Approximate values from a learned model for possibly hypothetical materials.

Calculations on CsYS2 (space group P63/mmc) with ML-r²SCAN+rVV10 and r²SCAN yield a hole polaron mass of 2.1 m_e. With ML-r²SCAN+rVV10 and r²SCAN, we obtain for Sn$_{3}$S$_{4}$ (space group C2/m) a hole polaron mass of 0.5 m_e.